Estimates for ideal, clean interfaces

Compound & Theory & Remark & Work of separation [J/m²] \\
\hline
Pm-3m HoRh(110) on P4/nmm BiOF(001) & ML-predicted r2SCAN+rVV10 & this method failed a lab check: work of separation & 1.56 \\
Sb(0001) coating on YPO$_4$(100) & ML-predicted r2SCAN+rVV10 & this method failed a lab check: a work of adhesion's change between two substrates & 0.33 \\
ZrSi(010) grown on Pd(100) & ML-predicted r2SCAN+rVV10 & - & 4.09 \\
Cu$_2$SnTe$_3$(010) grown on Ga$_2$Se$_3$(010) & ML-predicted r2SCAN+rVV10 & this method failed a lab check: work of separation & 0.36 \\
Fm-3m NiSi2(110) on P21/c TaON(100) & ML-predicted r2SCAN+rVV10 & this method failed a lab check: work of separation & 0.85 \\
perovskite CaSnO$_3$(100) grown on SrNb$_2$O$_6$(010) & ML-predicted r2SCAN+rVV10 & - & 2.13 \\
Ru(0001) coating on SrMoO$_4$(112) & ML-predicted r2SCAN+rVV10 & this method failed a lab check: a work of adhesion's change between two substrates & 1.02 \\
YGe(111) grown on W$_2$B(101) & ML-predicted r2SCAN+rVV10 & - & 3.26 \\
GaF$_3$(0001) grown on AlPO$_4$(0001) & ML-predicted r2SCAN+rVV10 & - & 3.04 \\
R-3m KLaTe2(0001) on Fm-3m Be2C(111) & ML-predicted r2SCAN+rVV10 & - & 0.15 \\
HoRh(110) grown on Ta$_2$Te$_3$(20-1) & ML-predicted r2SCAN+rVV10 & - & 1.42 \\
InAs(110) grown on CuInO$_2$(01-12) & ML-predicted r2SCAN+rVV10 & - & 1.05 \\
CuZn(110) coating on TiAl-terminated Ti$_3$AlC(111) & ML-predicted r2SCAN+rVV10 & this method has passed no lab check, and failed one on pairs that react & 3.37 \\
Cmcm YGe3(010) on R-3m Bi3Se4(0001) & ML-predicted r2SCAN+rVV10 & - & 2.14 \\
Ta(110) grown on ZrH$_2$(112) & ML-predicted r2SCAN+rVV10 & - & 2.92 \\
ScNi$_2$(111) grown on TiCoSb(100) & ML-predicted r2SCAN+rVV10 & this method failed a lab check: work of separation & 2.94 \\
P4/nmm LaOF(100) on Fm-3m PbS(110) & ML-predicted r2SCAN+rVV10 & - & 0.87 \\
Cmcm ZrSi2(021) on Fm-3m La(110) & ML-predicted r2SCAN+rVV10 & - & 2.72 \\
Fe(111) grown on ScTe(10-13) & ML-predicted r2SCAN+rVV10 & - & 2.79 \\
HfIr$_3$(100) grown on RuB$_2$(001) & ML-predicted r2SCAN+rVV10 & - & 4.94 \\
I4/mmm Ba2ZnN2(001) on I4/mmm Ca4Sb2O(001) & ML-predicted r2SCAN+rVV10 & - & 0.67 \\
TaSi$_2$(0001) grown on ZrB$_2$(0001) & ML-predicted r2SCAN+rVV10 & - & 4.88 \\
P21/m ZrTe3(001) on Fd-3m Si(100) & ML-predicted r2SCAN+rVV10 & this method failed a lab check: work of separation & 1.05 \\
LaRu$_2$(110) grown on Co$_2$MnGa(110) & ML-predicted r2SCAN+rVV10 & - & 3.92 \\
Pm-3m LaSn3(100) on I4/m Ti5Se4(110) & ML-predicted r2SCAN+rVV10 & - & 1.05 \\
R-3c Ni3C(10-14) on P21/c Pt5Se4(001) & ML-predicted r2SCAN+rVV10 & - & 2.87 \\
Pmc21 InGaN2(010) [wurtzite (10-10)] on Pnma LaRhO3(110) & ML-predicted r2SCAN+rVV10 & - & 2.06 \\
Pt(110) grown on δ-NbN(100) & ML-predicted r2SCAN+rVV10 & - & 3.34 \\
Pm-3m ErMg(110) on P63/mmc Ta2GaC(0001) & ML-predicted r2SCAN+rVV10 & - & 3.4 \\
Ta(110) grown on ε-GaSe(0001) & ML-predicted r2SCAN+rVV10 & this method failed a lab check: work of separation & 1.76 \\
R3m NiS(10-11) on Pnma NiSi(111) & ML-predicted r2SCAN+rVV10 & - & 1.94 \\
LuRh$_2$(100) grown on Au(100) & ML-predicted r2SCAN+rVV10 & - & 3.6 \\